These notes report only estimates from a machine-learned model of what the named methods would give, not calculations or measurements. Some random noise has been added.

The ML-r2SCAN+rVV10 film-substrate work of separation (including relaxation, with the impurity remaining on the surface where it is more stable) for Au(111) on Ga2O3(11-20) (corundum structure) with a sheet density of 1.2e15 C atoms per cm² between them (remark: this method failed a lab check: a work of adhesion's change between two substrates) is 0.84 J/m2.
In this work, the work of separation (relaxed, with the impurity staying on whichever surface gives the lower energy) for MgO(001) (rock salt structure) coated with Al(001), with F impurities at 2.5e14 cm⁻² at the boundary (remark: not checked against measurements) at the ML-r2SCAN level is 0.4 J/m².
System: Au(111) on B-ended W2B(001) (CuAl2 structure) with F at an areal density of 13.0 nm^-2 between them (remark: this method has passed no lab check, and failed one on pairs that react); functional: ML-r2SCAN+rVV10; work of separation: 0.4 J/m2.
Estimated relaxed adhesion energy (work per area to split the interface, minimized over which surface keeps the impurity) for the Ta(110)/TiAl-ended Ti3AlN(001) (antiperovskite structure) interface after the addition of F impurities at 7.4e14 cm⁻² (remark: not checked against measurements) (ML-r2SCAN): 1.2 J/m².
The ML-r2SCAN prediction for the film-substrate work of separation (including relaxation, with the impurity remaining on the surface where it is more stable) of the Sn(100)/β-YF3-type YF3(010) interface with Cl at 1.17 monolayer coverage (remark: not checked against measurements) is about 0.1 J/m2.
Within the ML-r2SCAN approximation, the work of adhesion (energy per area to part the interface into relaxed surfaces, leaving the impurity where the energy is lower) for the interface between Cr(110) and Na2O(111) (antifluorite structure) containing 0.88 ML of S (remark: not checked against measurements) takes the value 0.31 J/m2.
We report the ML-r2SCAN+rVV10 relaxed interfacial work of separation for an overlayer of Ni(001) on SrO(001) (rock salt structure) with 1.1e15 atoms/cm² of C at the buried interface (remark: this method failed a lab check: a work of adhesion's change between two substrates) as 0.7 J/m².
We report the ML-r2SCAN+rVV10 relaxed separation work for an interface holding S at 5.2 atoms per nm² between Nb(110) and Ti-ended Ti2AlN(0001) (211 MAX structure) (remark: this method has passed no lab check, and failed one on pairs that react) as about 2.8 J/m2.
When Ru(0001) on rutile-type TiO2(110) with Al impurities at 2.6e14 cm⁻² trapped beneath the film (remark: this method failed a lab check: a work of adhesion's change between two substrates) is treated with ML-r2SCAN+rVV10, the relaxed adhesion energy (work per area to split the interface, minimized over which surface keeps the impurity) is about 1.7 J/m².
As for the Au(111)/SrO(001) (rock salt structure) interface after the addition of 1/4 ML of Al (remark: this method failed a lab check: a work of adhesion's change between two substrates), the relaxed work of separation (impurity left on the energetically preferred surface) with ML-r2SCAN+rVV10 comes out at 1.6 J/m2.
The relaxed work of separation for the Ni(001)/MgO(001) (rock salt structure) boundary decorated with 1.1e15 atoms/cm² of Cr (remark: this method failed a lab check: a work of adhesion's change between two substrates), according to ML-r2SCAN+rVV10, is 1.7 J/m².
With the ML-r2SCAN functional, the impurity-modified work of separation for TiN(001) deposited over 9.7e14 atoms/cm² of F on molybdenum disilicide-type WSi2(001) (remark: not checked against measurements) works out to 0.2 J/m².
ML-r2SCAN+rVV10 separation energy per unit area (after relaxation, impurity kept on the side that minimizes the energy) for Au(111) on rock salt-type TiN(110) with 9.9e14 atoms/cm² of Cl trapped beneath the film (remark: this method has passed no lab check, and failed one on pairs that react): 0.9 J/m2.
Within ML-r2SCAN+rVV10, the relaxed work of separation (cost per unit area of detaching the film, with the impurity on the more favourable face) for an interface holding N at an areal density of 11.4 nm^-2 between NiAl(110) and rock salt-type TiC(110) (remark: this method has passed no lab check, and failed one on pairs that react) comes to about 2.63 J/m2.
